Learned estimates of DFT results for materials that may not exist

Calculations on melt-quenched amorphous Te-Sb-Ge (27 at.% Sb and 18 at.% Ge, balance Te) with ML-r2SCAN+D3 (remark: a learned potential made the glass) yield a formation energy E_f of 0.0 eV per atom.
With ML-r2SCAN+D3, we obtain for melt-quenched amorphous S-Ga-Se (13 at.% Ga and 7 at.% Se, balance S) (remark: a learned potential made the glass) a formation energy E_f of -0.1 eV per atom.
With ML-r2SCAN+D3, we obtain for melt-quenched amorphous As-Se-Ge (21 at.% Se and 3 at.% Ge, balance As) (remark: a learned potential made the glass) a formation energy E_f of 0.1 eV per atom.
Calculations on melt-quenched amorphous Si25Mg7.8Sr6.2O54.9N6.1 with ML-r2SCAN meta-GGA (remark: a learned potential made the glass) yield a formation energy E_f of -2.8 eV per atom.
Calculations on amorphous Si65Mg29Ti6 oxide with ML-r2SCAN meta-GGA (remark: a learned potential made the glass) yield a formation energy E_f of -2.9 eV per atom.
With ML-r2SCAN meta-GGA, we obtain for melt-quenched amorphous silicon yttrium magnesium oxide (Si0.5Y0.41Mg0.09O1.705) (remark: a learned potential made the glass) a formation energy E_f of -3.3 eV per atom.
With ML-r2SCAN+D3, we obtain for melt-quenched amorphous Se-Si-As (10 at.% Si and 9 at.% As, balance Se) (remark: a learned potential made the glass) a formation energy E_f of -0.1 eV per atom.
Calculations on amorphous La35Sb33Mg32 oxide with ML-r2SCAN meta-GGA (remark: a learned potential made the glass) yield a formation energy E_f of -2.8 eV per atom.